Output of a DFT surrogate for possibly hypothetical materials:

Calculations on the In$_{0.875}$Al$_{0.125}$P/In$_{0.8125}$Ga$_{0.1875}$P heterojunction, strained to InP (110) with ML-HSE06+SOC yield an estimated second layer's gap of 1.3 eV. Calculations on Rb$_4$SnI$_6$ [R-3c] with ML-r2SCAN+rVV10 yield an estimated gap slope with log volume of 1.2 eV.